Predictions of a model fitted to DFT for known or invented materials (not simulated directly).

| formula | symmetry | system | theory | E_vac − EF [eV] |
|---|---|---|---|---|
| HfIn2Pd | P42/nnm | (210) surface | ML-r2SCAN meta-GGA | 4.20 |
| Au₃ZrSr (1 1 0) surface | No. 119 | - | ML-r2SCAN meta-GGA | 3.47 |